Machine-learning estimates, not calculations

## Pm-3n V3Si(110) on Pa-3 RuTe2(100)
ML-estimated r²SCAN+rVV10 results
remark: this method failed a lab check: work of separation
work of separation: 3.07 J/m²

## Pm-3m TiRe(100) on P63/mmc Lu(0001)
ML-estimated r²SCAN+rVV10 results
work of separation: 4.73 J/m²

## cubic ScPt(110)/cubic K2PdCl6(110)
ML-estimated r²SCAN+rVV10 results
remark: this method failed a lab check: work of separation
work of separation: 2 J/m²

## delafossite PtCoO2(0001)/cubic LuMg(110)
ML-estimated r²SCAN+rVV10 results
work of separation: 6.14 J/m²

## hexagonal Hf(0001)/hexagonal Sm(0001)
ML-estimated r²SCAN+rVV10 results
work of separation: 2.83 J/m²

## trigonal TiSe2(0001)/stannite Cu2CdSnTe4(101)
ML-estimated r²SCAN+rVV10 results
remark: this method failed a lab check: work of separation
work of separation: 0.27 J/m²

## C2/m TaAs2(20-1) on I41/a HfGeO4(001)
ML-estimated r²SCAN+rVV10 results
remark: this method failed a lab check: work of separation
work of separation: 0.86 J/m²

## tetragonal CuAl2(211)/ilmenite-type CaSnO3(0001)
ML-estimated r²SCAN+rVV10 results
remark: this method failed a lab check: work of separation
work of separation: 0.9 J/m²

## Pm-3m Fe4N(111) on I4/mmm Gd2BiO2(001)
ML-estimated r²SCAN+rVV10 results
work of separation: 2.98 J/m²

## PbO(001) (litharge type) with a Mg(0001) overlayer
ML-estimated r²SCAN+rVV10 results
remark: this method failed a lab check: a work of adhesion's change between two substrates
work of separation: 0.32 J/m²

## Pm-3m Cu3Au(100) on P-31m SrSb2O6(10-12)
ML-estimated r²SCAN+rVV10 results
remark: this method failed a lab check: work of separation
work of separation: 1.66 J/m²

## rhombohedral PdCoO2(01-12)/C15 YNi2(110)
ML-estimated r²SCAN+rVV10 results
work of separation: 3.11 J/m²

## Imm2 SrSi6N8(110) on Pa-3 ZnSe2(110)
ML-estimated r²SCAN+rVV10 results
work of separation: 1.69 J/m²

## Ti(0001) on Ta2Si(101) (CuAl2 structure)
ML-estimated r²SCAN+rVV10 results
remark: this method has passed no lab check, and failed one on pairs that react
work of separation: 4.81 J/m²

## cubic VH2(111)/cubic Si(111)
ML-estimated r²SCAN+rVV10 results
remark: this method failed a lab check: work of separation
work of separation: 1.88 J/m²

## TiN(001) on YVO4(100) (zircon structure)
ML-estimated r²SCAN+rVV10 results
remark: this method failed a lab check: a work of adhesion's change between two substrates
work of separation: 1.16 J/m²

## cubic RuAl(110)/cubic ScB12(110)
ML-estimated r²SCAN+rVV10 results
work of separation: 4.75 J/m²

## bcc V(100)/cubic Na2S(111)
ML-estimated r²SCAN+rVV10 results
remark: this method failed a lab check: work of separation
work of separation: 0.55 J/m²

## Mo-terminated Mo3Si(001) (A15 type) with a TiAl(101) overlayer
ML-estimated r²SCAN+rVV10 results
remark: this method has passed no lab check, and failed one on pairs that react
work of separation: 3.65 J/m²

## cubic Ba3SnO(110)/rutile RuO2(100)
ML-estimated r²SCAN+rVV10 results
work of separation: 1.9 J/m²

## orthorhombic CaSO4(001)/rhombohedral AlF3(10-14)
ML-estimated r²SCAN+rVV10 results
work of separation: 0.89 J/m²

## kagome CoSn(0001)/orthorhombic ZrGe2(010)
ML-estimated r²SCAN+rVV10 results
work of separation: 3.33 J/m²

## zinc-blende AlSb(110)/cubic Ca3SnO(100)
ML-estimated r²SCAN+rVV10 results
work of separation: 0.9 J/m²

## tetragonal ZrAl3(001)/L12 VIr3(100)
ML-estimated r²SCAN+rVV10 results
work of separation: 6.52 J/m²

## R32 Ni3Se2(10-11) on I4/mmm Sr4As2O(001)
ML-estimated r²SCAN+rVV10 results
remark: this method failed a lab check: work of separation
work of separation: 0.8 J/m²

## cubic Li2AgSb(100)/cubic BaSe(100)
ML-estimated r²SCAN+rVV10 results
work of separation: 0.82 J/m²

## cubic ScPd3(111)/monoclinic MoO2(10-1)
ML-estimated r²SCAN+rVV10 results
work of separation: 2.16 J/m²

## P4/mmm TiAl(101) on Pnma TiSi(210)
ML-estimated r²SCAN+rVV10 results
work of separation: 3.07 J/m²

## tetragonal Ta2Si(101)/tetragonal Nb3B2(100)
ML-estimated r²SCAN+rVV10 results
work of separation: 4.33 J/m²

## P-3m1 HfSe2(0001) on P42/mnm ZnF2(100)
ML-estimated r²SCAN+rVV10 results
work of separation: 0.24 J/m²

## bcc Cr(100)/β-Mn-type Mo3Al2C(100)
ML-estimated r²SCAN+rVV10 results
work of separation: 4.38 J/m²

## P63/mmc Mg(10-11) on I4/mmm Ca4P2O(110)
ML-estimated r²SCAN+rVV10 results
remark: this method failed a lab check: work of separation
work of separation: 0.7 J/m²